Properties predicted by machine learning for real and hypothetical materials (not calculations)

Calculations on Lu15Zr2Sn3O15 (space group P1) with ML-r²SCAN yield a Poisson's ratio of 0.274.

Calculations on orthorhombic ErPtGa (space group Pnma) with ML-r²SCAN yield a Poisson's ratio of 0.369.

With ML-r²SCAN, we obtain for tetragonal AlBi2O4F (space group P4/mmm) a Poisson's ratio of 0.298.

With ML-r²SCAN, we obtain for Y3In4Ag3As3O16 (space group I4/mmm) a Poisson's ratio of 0.341.